Estimated by a model fitted to DFT

1. I4/mcm Mo5Ge3(110) on P63/mcm Hf5Ge3(10-10): ML-r2SCAN+rVV10 ideal work of separation (W$_{sep}$) 3.9 J m-2
2. Cu$_3$Au(111) deposited on lithiophosphate-type Li$_3$PO$_4$(110): ML-r2SCAN+rVV10 (remark: this method failed a lab check: a work of adhesion's change between two substrates) separation work 0.57 J m-2